monoclinic Sc2In4WN8 (P21) by ML-r2SCAN meta-GGA → pressure coefficient of the band gap dE_g/dP 24 meV/GPa
Ge11H12K4O8Zn2 (P-1) by ML-r2SCAN+rVV10 → pressure coefficient of the band gap dE_g/dP -82 meV/GPa
monoclinic Lu5Ru2O12 (C2/m) by ML-r2SCAN meta-GGA → pressure coefficient of the band gap dE_g/dP -1 meV/GPa
trigonal MgSnWO6 (P321) by ML-r2SCAN meta-GGA → pressure coefficient of the band gap dE_g/dP 15 meV/GPa
triclinic CsV3FeP8O27 (P1) by ML-r2SCAN+U → pressure coefficient of the band gap dE_g/dP 7 meV/GPa
Fr6AlSb3 (P21/m) by ML-r2SCAN+rVV10 → pressure coefficient of the band gap dE_g/dP 155 meV/GPa
FeC4ONH7Cl (C2/m) by ML-r2SCAN+rVV10 → pressure coefficient of the band gap dE_g/dP -31 meV/GPa
tetragonal BeCaMo2O8 (I-4m2) by ML-r2SCAN meta-GGA → pressure coefficient of the band gap dE_g/dP -6 meV/GPa